ZrPd$_3$/Si(001), with interfacial Ga by ML-r2SCAN with HSE06 band edges (remark: this method failed a lab check) -> electron barrier 0.6 eV